Estimates from a network trained on simulations for known or invented materials

| compound | space group | case | functional | remark | result |
|---|---|---|---|---|---|
| Cs1 P15 Si7 | R3m, no. 160 | temperature: 300 | ML-r2SCAN+rVV10 | - | κL (avg., isotopically pure, 300 K, r2SCAN-BTE) 8.7 W m-1 K-1 |
| ordered Mg0.5Zn0.5Se0.5S0.5 | R3m, no. 160 | Ir_{Mg} | ML-r2SCAN with HSE06 band edges | further charges may be stable | (−/0) defect level above the top of the valence band 2.10 eV |
| crystalline Tc3Ta on amorphous ZrO2 | - | - | ML-r²SCAN | a learned potential made the glass | unrelaxed work of adhesion 3.01 J m-2 |
| amorphous Hf44Zr20Y18Al18 oxide | - | - | ML-r2SCAN+rVV10 | a learned potential made the glass | formation energy per atom -3.67 eV per atom |
| Hg1 Na8 Ni4 | P4/mmm, no. 123 | - | ML-HSE06 | - | estimated band gap 0.00 eV |
| (001)-oriented Ba1 Br1 S1 surface | P2_1/c, no. 14 | - | ML-r²SCAN | - | surface energy per unit area 0.28 J m-2 |
| Hf3 N10 Ti2 Y3 | R3m, no. 160 | - | ML-r²SCAN | - | K0 193 GPa |
| amorphous Ni88Ge12 oxide | - | - | ML-r2SCAN+rVV10 | a learned potential made the glass | Young's modulus 100 GPa |
| amorphous Ge26S15As19Te40 | - | - | ML-r2SCAN with HSE06's shift | a learned potential made the glass; this method failed a lab check | estimated Tauc optical gap 0.73 eV |
| Ag1 I3 K2 | C2/m, no. 12 | - | ML-r2SCAN+rVV10 | - | K0 14.8 GPa |
| Ac2 Ge3 Mn4 O22 Zr3 | P2_1, no. 4 | - | ML-r2SCAN+U | without LO-TO splitting | top zone-centre optical mode 829 cm^-1 |
| Cu1 K1 S4 Sc2 | Cmcm, no. 63 | - | ML-r²SCAN | without LO-TO splitting | top zone-centre optical mode 368 cm^-1 |
| Ba1 La2 O4 | Pnma, no. 62 | N_{O} | ML-HSE06 | further charges may be stable | (−/0) defect level above the top of the valence band 2.11 eV |
| In0.6875Ga0.3125P/Si0.25Ge0.75 on MgS(001) | - | - | ML-HSE06 + SOC | this method failed a lab check | valence-band offset (In0.6875Ga0.3125P minus Si0.25Ge0.75) -0.67 eV |
| amorphous Bi/Zr-doped GeO2 (11 cation % Bi and 8 cation % Zr) | - | - | ML-r2SCAN+rVV10 | a learned potential made the glass | volumetric mass density 4.31 g/cm^3 |
| B1 Mn1 O3 | R-3, no. 148 | - | ML-r2SCAN+U | - | K0 174 GPa |